# Machine-learning estimates for known or invented materials (not calculations)

formula & symmetry & system & functional & remark & result \\
\hline
AsN$_2$Ti$_3$ & P6$_3$/mmc, no. 194 & (10$\bar{1}$2) face & ML-r2SCAN meta-GGA & - & electron work function 3.54 eV \\
Cl in hcp Co at 550 K & - & - & ML-r2SCAN meta-GGA & - & Gibbs free energy of grain boundary segregation -1.12 eV \\
R$\bar{3}$m cuprous chromite (1$\bar{1}$02) covered by Pnma antimony selenide (101) & - & - & ML-r2SCAN+rVV10 with HSE06 band edges & - & E$_v$(Sb$_2$Se$_3$) - E$_v$(CuCrO$_2$) 0.06 eV \\
Li3SbO4 & P2/c & - & ML-r2SCAN meta-GGA & - & conduction-band effective mass 0.56 m₀ \\
amorphous H48Si15C25N12 at 2.406 g/cm³ & - & - & ML-r2SCAN+rVV10 & a learned potential made the glass & elastic modulus 178 GPa \\
a-TiN (atomic ratio Ti:N = 55:45, density 2.512 g/cm³) & - & - & ML-r2SCAN+rVV10 & a learned potential made the glass & elastic modulus 240 GPa \\
silicon nitride & P6$_3$/m, no. 176 & C atom occupying a N lattice site, optimal growth conditions for forming the defect & ML-r2SCAN with HSE06 band edges & further charges may be stable & formation energy (E$_F$ = E$_g$/2) 1.43 eV \\
crystalline yttrium on a-ZrO$_2$ & - & - & ML-r2SCAN meta-GGA & a learned potential made the glass; this method failed a lab check & effective work function of the metal on the dielectric 3.51 eV \\
As$_2$Ga$_2$OSr & R3m, no. 160 & - & ML-r2SCAN meta-GGA & - & E$_f$ -1.28 eV atom⁻¹ \\
a-Ta–Al–Ge–O (15.4 at.% Ta, 12.1 at.% Al, 5.2 at.% Ge and 67.2 at.% O) & - & - & ML-r2SCAN meta-GGA & a learned potential made the glass & ΔE$_f$ -2.87 eV atom⁻¹ \\
SrCaLu2O5 & Pbam & - & ML-HSE06 hybrid DFT & - & estimated VBM–CBM gap 4.84 eV \\
In0.6875Al0.3125As0.875P0.125/Ga0.9375Al0.0625As0.5Sb0.5 on InP(001) & - & - & ML-HSE06 + SOC & this method failed a lab check & E$_v$(In$_{0.6875}$Al$_{0.3125}$As$_{0.875}$P$_{0.125}$) - E$_v$(Ga$_{0.9375}$Al$_{0.0625}$As$_{0.5}$Sb$_{0.5}$) -0.54 eV \\
As$_2$Rh$_5$Sr & Immm, no. 71 & - & ML-r2SCAN meta-GGA & - & estimated VBM–CBM gap 0.00 eV \\
NbSiY & P4/nmm, no. 129 & - & ML-r2SCAN meta-GGA & - & estimated VBM–CBM gap 0.00 eV \\
Cu$_2$RhY$_8$ & C2/m, no. 12 & - & ML-r2SCAN meta-GGA & - & free-carrier plasma frequency 1.91 eV \\
Sr3Pd on amorphous ZrO2 with 7 O/nm² between them & - & - & ML-r2SCAN meta-GGA & a learned potential made the glass & unrelaxed W$_{sep}$ 3.04 J m⁻² \\
S$_6$Ta$_2$Te & C2/m, no. 12 & - & ML-r2SCAN+rVV10 & - & estimated VBM–CBM gap 0.00 eV \\
amorphous SiO$_2$/HfO$_2$ with a dipole layer of Ta oxide & - & - & ML-r2SCAN meta-GGA & a learned potential made the glass; this method failed a lab check; the HfO2 is largely crystalline & threshold voltage shift -0.220 V \\
CdOV$_7$ & I$\bar{4}$m2, no. 119 & - & ML-GGA-PBEsol & - & modulus of rigidity (G) 69 GPa \\
BrF$_2$Gd$_2$InO$_3$ & P$\bar{3}$m1, no. 164 & (0001) face & ML-r2SCAN+rVV10 & - & surface energy per unit area 0.10 J m⁻² \\
Cs$_2$O$_{14}$P$_4$Zn$_3$ & P2$_1$, no. 4 & - & ML-r2SCAN meta-GGA & - & conduction-band effective mass 0.51 m₀ \\
Cu$_4$Ge$_3$Nb$_9$O$_{26}$Ta$_2$ & P4/mmm, no. 123 & - & ML-r2SCAN meta-GGA & - & E$_f$ -2.24 eV atom⁻¹ \\
Mg$_2$Te$_3$Zn & Cc, no. 9 & vacancy on the Te sublattice & ML-DD-RSH-CAM & further charges may be stable & (0/+) CTL above the VBM 1.63 eV \\
cobalt aluminide (110) bonded to diamond-structured carbon(110) & - & - & ML-r2SCAN+rVV10 & this method failed a lab check & interfacial work of separation 4.38 J m⁻² \\
a-Al$_{0.9}$B$_{0.1}$O$_{1.5}$ in contact with InGaAs$_2$ & - & - & ML-r2SCAN with hybrid band edges & a learned potential made the glass; this method failed a lab check & E$_c$(Al$_{0.9}$B$_{0.1}$O$_{1.5}$) - E$_c$(InGaAs$_2$) 3.26 eV \\
Li3TaO4 & C2/m & at 300 K & ML-r2SCAN meta-GGA & - & phonon thermal conductivity of the isotopically pure crystal 2.84 W m⁻¹ K⁻¹ \\
monolayer MoS2 on WSi2(110) & - & - & ML-r2SCAN+rVV10 & - & unrelaxed work of adhesion 0.95 J m⁻² \\
Ga$_3$HfLu$_2$P$_3$Ti$_3$ & Cm, no. 8 & - & ML-r2SCAN meta-GGA & - & estimated VBM–CBM gap 0.00 eV \\
amorphous SiO2/HfO2 with an oxide layer of 75% Bi and 25% Ge & - & - & ML-r2SCAN meta-GGA & a learned potential made the glass; this method failed a lab check; the HfO2 is largely crystalline & threshold voltage shift -0.615 V \\
Cu6TaNbTe8 & P-4m2 & Te on Ta's site & ML-r2SCAN+rVV10 with HSE06 band edges & further charges may be stable & (0/+) CTL above the VBM 0.65 eV \\
CaPtNpO6 & P-31c & - & ML-HSE06 hybrid DFT & - & electronic part of the relative permittivity (ε$_{el}$) 4.65 \\
AsGe$_2$Ta$_5$ & I4/mcm, no. 140 & (001) face & ML-r2SCAN meta-GGA & - & electron work function 4.02 eV \\